Machine-learning estimates for possibly hypothetical materials:

ML-DFT-r2SCAN gives C8Ge2Te (#12) a R(650 nm) of 35 %.
ML-DFT-r2SCAN gives La4C3In (#166) a R(650 nm) of 45 %.